According to ML-r²SCAN+rVV10 with HSE06 band edges, I-42m NiSi3P4(102) on Ia-3 Mg3P2(110) has a ΔEv (NiSi₃P₄ relative to Mg₃P₂) of 1.4 eV.